Estimates from a network trained on simulations for possibly hypothetical materials (not first-principles results)

KAg<sub>2</sub>Bi<sub>2</sub> (P2<sub>1</sub>/m, No. 11)
functional: ML-r2SCAN+rVV10
plasma frequency ω<sub>p</sub>: 3.75 eV

SrCaMnTiO<sub>6</sub> (P4mm, No. 99)
functional: ML-r2SCAN+U
formation enthalpy: -3.00 eV atom⁻¹

Pt<sub>3</sub>Sn(111)/SnO(001) (litharge type)
functional: ML-r2SCAN+rVV10
remark: this method failed a lab check
W<sub>sep</sub>: 1.52 J/m²

Ca<sub>6</sub>Ag<sub>5</sub>Bi (Immm, No. 71), (011) slab
functional: ML-r²SCAN
work function φ: 2.86 eV

Sc<sub>5</sub>Ni<sub>4</sub>Si<sub>6</sub> (Immm, No. 71)
functional: ML-r²SCAN
bulk modulus B: 134 GPa

Mg<sub>3</sub>WON<sub>3</sub> (Pm-3m, No. 221)
functional: ML-r²SCAN
shear modulus: 171 GPa

amorphous Cu61Au12La22P5
functional: ML-r²SCAN
remark: a learned potential made the glass
formation energy: -0.28 eV atom⁻¹

CuLuOSe (P21/c)
functional: ML-r²SCAN
ion-clamped dielectric constant (r²SCAN): 7.40

As4Se3S3 (P31m)
functional: ML-r2SCAN+rVV10
isotopically pure average lattice thermal conductivity at room temperature (r2SCAN, BTE): 1.58 W/m-K

CdZnS<sub>2</sub> (R3m, No. 160)
functional: ML-r2SCANh
ε<sub>s</sub>: 8.6

Li<sub>4</sub>Dy<sub>3</sub>Be<sub>2</sub>AlS<sub>10</sub> (P2<sub>1</sub>/c, No. 14)
functional: ML-r²SCAN
average linear thermal expansion coefficient at room temperature: 15.4 10⁻⁶/K

Zn<sub>3</sub>Sn<sub>2</sub>O<sub>7</sub> (Cmc2<sub>1</sub>, No. 36)
functional: ML-r²SCAN
predicted E<sub>g</sub>: 1.85 eV

W<sub>3</sub>Fe (Pm-3n, No. 223), (310) slab
functional: ML-r²SCAN
specific surface energy: 3.37 J/m²

Pna21 ZnCl2(100) on P2/c Lu2WO6(001)
functional: ML-r2SCAN+rVV10
remark: this method failed a lab check
W<sub>sep</sub>: 1.19 J/m²

ScSe/GaN(000-1) interface
functional: ML-r2SCAN with HSE06 band edges
remark: this method failed a lab check
φ<sub>Bn</sub>: 0.22 eV

Tb<sub>2</sub>O(CO<sub>3</sub>)<sub>2</sub> (P4<sub>2</sub>/ncm, No. 138), temperature: 300
functional: ML-r²SCAN
isotopically pure average lattice thermal conductivity at room temperature (r2SCAN, BTE): 3.07 W/m-K

amorphous SiO2/HfO2 with an oxide layer of 75% B and 25% Eu
functional: ML-r²SCAN
remark: a learned potential made the glass; this method failed a lab check; the HfO2 is largely crystalline
ΔV<sub>T</sub>: -0.270 V

Ca<sub>3</sub>V<sub>2</sub>O<sub>8</sub> (R-3m, No. 166), (01-18) slab
functional: ML-r²SCAN
specific surface energy: 0.78 J/m²

film of Ti<sub>3</sub>Al(0001) (P6<sub>3</sub>/mmc) on Ca<sub>4</sub>Nb<sub>2</sub>O<sub>9</sub>(0001) (P-3c1)
functional: ML-r2SCAN+rVV10
remark: this method failed a lab check
W<sub>sep</sub>: 1.45 J/m²

Pm-3m AuZn(110) on Im-3 IrSb3(110)
functional: ML-r2SCAN+rVV10 with HSE06 band edges
remark: this method failed a lab check
φ<sub>Bn</sub>: 0.76 eV

glassy Si–B–Sc–O (21.1 at.% Si, 8.6 at.% B, 6.1 at.% Sc and 64.2 at.% O)
functional: ML-r2SCAN+rVV10
remark: a learned potential made the glass
formation energy: -2.98 eV atom⁻¹

Pb2TeTiO6 (P4mm), Ge on Te's site, in the growth that favours it most
functional: ML-r2SCAN with HSE06 band edges
remark: further charges may be stable
midgap formation energy: 1.75 eV

LaSc2P3 (Immm)
functional: ML-r²SCAN
predicted E<sub>g</sub>: 0.00 eV

SrSc<sub>3</sub>Ga<sub>9</sub>TeO<sub>21</sub> (Cc, No. 9)
functional: ML-r²SCAN
shear modulus: 57 GPa